Compound & Symmetry & Method & Shear modulus of elasticity [GPa] \\
\hline
CS5SrZr3 & Pnma, orthorhombic & ML-DFT-PBEsol & 38.1 \\
As6PY2Zr3 & P-3m1, trigonal & ML-DFT (r2SCAN) & 47.5 \\